Predictions of a model fitted to DFT for real and hypothetical materials.

At the ML-r2SCAN + SOC level, monoclinic LiGeNbO5 [P2_1/c, monoclinic] shows a spin-splitting strength α in the conduction band of 0.000 eV Å.
At the ML-r2SCAN+rVV10 level, monoclinic Cu4OIr2 [Cm, monoclinic] shows a cell volume per atom of 12 Å^3/atom.
According to ML-DFT-r2SCAN, tetragonal Ca9ZrTi2 [P4/mmm, tetragonal] has a width of the hyperbolic frequency range of 0.00 eV.
At the ML-DFT-r2SCAN level, orthorhombic AuWZr2 [Cmmm, orthorhombic] shows a lowest principal unscreened plasma frequency of 4.5 eV.
At the ML-DFT-r2SCAN level, orthorhombic InPd5 [Pnma, orthorhombic] shows a density of states at the Fermi energy of 0.6 per eV per atom.
According to ML-r2SCAN+rVV10, cubic IrSr4CSe2 [I-43m, cubic] has an absorption cross section per unit volume of a small sphere in water from 700 to 1350 nm of 7.6 μm²/μm³.
At the ML-r2SCAN + SOC level, tetragonal Fr2TeBr4I2 [I4/mmm, tetragonal] shows a spin splitting of the valence band of 0.0 meV.
At the ML-DFT-r2SCAN level, tetragonal Pt2Ga6Hf3Ca19 [P4/mmm, tetragonal] shows a reflectivity at 450 nm of 52 %.
According to ML-r2SCAN+U, triclinic Mo2CrLiO8 [P-1, triclinic] has an estimated min. direct gap of 2.8 eV.
At the ML-r2SCAN+rVV10 shifted to the HSE06 gap level, CsScNpS5 [C2] shows a theoretical maximum power conversion efficiency of a 0.5 μm thick solar cell from direct absorption of 18 %.
At the ML-r2SCAN shifted to the HSE06 gap level, trigonal V2ZrCaO8 [P-3m1, trigonal] shows a direct absorption edge (α = 10 μm⁻¹) of 4.9 eV.
According to ML-DFT-r2SCAN, orthorhombic GeSe2SO10 [Pmm2, orthorhombic] has an estimated dE_g^dir/d ln V of -3.9 eV.